Predictions of a model fitted to DFT.

ML-DFT (r2SCAN) run on stack with a mixed oxide of gallium (75%) and boron (25%) between amorphous SiO2 and amorphous HfO2 (remark: a learned potential made the glass; this method failed a lab check; the HfO2 is largely crystalline) finished: ΔVth = 0.097 V
ML-DFT (r2SCAN) run on ZnSiN2 (Pna21, no. 33) finished: average linear thermal expansion coefficient at room temperature = 3.9 ppm/°C
ML-hybrid DFT (HSE06) run on C10Cl16Al2N2O2 (C2/c, no. 15) finished: predicted energy gap = 4.27 eV
ML-DFT (r2SCAN) run on GeC(11-20) (P3m1, no. 156) finished: γ_surf = 2.43 J/m²
ML-r2SCAN+rVV10 run on HfP2O6F2(10-10) (P-3m1, no. 164) finished: VBM depth below vacuum = 8.79 eV
ML-DFT (r2SCAN) run on Sb3Ir/HfO2 (remark: a learned potential made the glass) finished: rigid work of separation = 0.29 J/m²
ML-DFT (r2SCAN) run on Rb2Sn(OH)6 (R-3, no. 148) finished: predicted energy gap = 4.47 eV
ML-DFT (r2SCAN) run on Ba3Zn2O6 (I4/mmm, no. 139) finished: predicted energy gap = 0.00 eV
ML-DFT (r2SCAN) run on CuPd3P2Se2 (Cmm2, no. 35), neutral Cu vacancy (VCu), at the Cu-rich extreme finished: formation energy E_f = 0.63 eV
ML-DFT (r2SCAN) run on largely disordered Zr3Rh/HfO2 (remark: a learned potential made the glass) finished: rigid work of separation = 3.86 J/m²
ML-r2SCAN+rVV10 run on Rb4Ge(P2S6)2 (C2/c, no. 15) finished: average electron effective mass = 2.29 m₀
ML-r2SCAN+U+rVV10 run on RbRh2Br6 (C2/m, no. 12) finished: intraband plasma frequency = 0.88 eV
ML-r2SCAN+U run on Sr2NiTiO6 (Ima2, no. 46) finished: E_f = -2.59 eV/atom
ML-r2SCAN+rVV10 run on amorphous Ge32Se46Te22 (remark: a learned potential made the glass) finished: formation energy per atom (E_form) = -0.11 eV/atom
ML-r2SCAN+rVV10 run on Mo(111)/1L-PtS2 finished: unrelaxed W_sep = 4.37 J/m²
ML-r2SCAN+rVV10 run on Zr(0001) on TaN-ended Ta2N(10−11) (ε-Fe2N structure) (remark: this method failed a lab check) finished: interface separation energy = 3.89 J/m²
ML-r2SCAN with HSE06 band edges run on AgAlGeS4 (P-1, no. 2), Al vacancy (VAl) (remark: further charges may be stable) finished: ε(0/-) − Ev = 1.12 eV
ML-r2SCAN+U run on V4Cr2O13 (P1, no. 1) (remark: without LO-TO splitting) finished: highest-frequency Γ mode without LO–TO splitting = 1001 cm-1
ML-hybrid DFT (HSE06) run on AgScTe2 (I-42d) finished: predicted energy gap = 2.18 eV
ML-hybrid DFT (HSE06) run on BaAu2SnSe4 (P-421c, no. 114) finished: optical permittivity ε_opt = 6.82
ML-DFT (r2SCAN) run on Sc16Co7CuPd4 (P-3m1, no. 164) finished: intraband plasma frequency = 2.45 eV
ML-DFT (r2SCAN) run on CuAuBe2(211) (Fm-3m, no. 225) finished: WF = 4.70 eV
ML-DFT (r2SCAN) run on La5Al6Ga6(104) (P4/mmm, no. 123) finished: γ_surf = 1.02 J/m²
ML-r2SCAN+rVV10 run on Cmcm YGe3(001)/Pm-3m YMg(110), lattice match 2 (remark: this method failed a lab check) finished: work of separation per unit area = 2.30 J/m²
ML-r2SCAN+U run on Cd5Bi2O8 (Immm, no. 71) finished: bulk elastic modulus = 118 GPa
ML-DFT (r2SCAN) run on MgZn4O5 (Cmc21, no. 36), neutral O vacancy (VO), at the O-rich extreme finished: formation energy E_f = 4.28 eV
ML-r2SCAN+rVV10 run on amorphous Sb8Mg5Se87 (remark: a learned potential made the glass) finished: E-modulus = 14.4 GPa
ML-r2SCAN+rVV10 with HSE06 band edges run on film of Fm-3m Li2O(111) on Amm2 BaTiO3(100) finished: valence band discontinuity ΔEv (positive if higher in Li2O) = 0.46 eV
ML-r2SCAN+rVV10 with HSE06 band edges run on Fm-3m Co(111) on Pm-3m Rb3AuO(110) (remark: this method failed a lab check) finished: electron barrier height = 0.69 eV
ML-r2SCAN with HSE06 band edges run on LaIr2 on H-terminated diamond(001) (remark: this method failed a lab check) finished: electron barrier height = 3.37 eV
ML-DFT (r2SCAN) run on Ru3Ir on amorphous Al2O3 (remark: a learned potential made the glass) finished: rigid work of separation = 1.62 J/m²
ML-DFT (r2SCAN) run on amorphous Zn63Al37 oxide (remark: a learned potential made the glass) finished: static dielectric constant = 10.5